Estimates for ideal, clean interfaces

Q: What does estimated r2SCAN+rVV10 give for Im-3m W(100) on P-62m TaN(11-20)?
A: The work of separation is 4.28 J/m^2.

Q: What does estimated r2SCAN+rVV10 give for the WTe$_{2}$(001)/Zr(10$\bar{1}$0) interface?
A: The work of separation is 1.67 J/m^2.

Task: estimate the estimated r2SCAN+rVV10 result for the Pb$_{2}$O$_{3}$(100)/InSb(110) interface.
Answer: work of separation 0.64 J/m^2

Task: estimate the estimated r2SCAN+rVV10 result for Fm-3m Pt(110) on Pm-3m CsPbBr3(110) (remark: this method failed a lab check: work of separation).
Answer: work of separation 1.06 J/m^2

Q: What does estimated r2SCAN+rVV10 give for the Ta$_{2}$Se$_{3}$(10$\bar{1}$)/BeTe(110) interface (remark: this method failed a lab check: work of separation)?
A: The work of separation is 0.27 J/m^2.

Task: estimate the estimated r2SCAN+rVV10 result for NiAl(110)/Sc-ended ScB$_{2}$(0001) (remark: this method has passed no lab check, and failed one on pairs that react).
Answer: work of separation 3.26 J/m^2

Q: What does estimated r2SCAN+rVV10 give for the Ta$_{2}$GaC(0001)/Nb$_{3}$Te(110) interface?
A: The work of separation is 4.65 J/m^2.

Q: What does estimated r2SCAN+rVV10 give for the SrMg(110)/Ir$_{3}$Ge$_{7}$(100) interface?
A: The work of separation is 2.23 J/m^2.